Estimated by a model fitted to DFT

With estimated HSE06 hybrid DFT, we obtain for a tantalum substitutional on silicon adjacent to a missing silicon atom in 4H-silicon carbide [P63mc] an E_b (isolated defects minus complex) for Ta_Si (q = +1) + v_Si (q = -1) ⇌ (Ta_Si–v_Si) (q = 0) of 1.2 eV.

With ML-predicted HSE06 hybrid DFT, we obtain for a selenium substitutional on antimony adjacent to a tin substitutional on gallium in zinc-blende gallium antimonide an E_b (isolated defects minus complex) for neutral defects of 0.33 eV.

Calculations on a hydrogen interstitial defect adjacent to a lithium interstitial defect in hexagonal lanthana [P-3m1] with ML-predicted HSE06 hybrid DFT yield an E_b (isolated defects minus complex) for H_i (q = -1) + Li_i (q = +1) ⇌ (H_i–Li_i) (q = 0) of 0.31 eV.

With surrogate HSE06 hybrid DFT, we obtain for a calcium substitutional on gallium adjacent to a missing oxygen atom in monoclinic gallium(III) oxide (remark: shallow levels aren't counted) an ε(+1/-1) − E_v of 3.27 eV.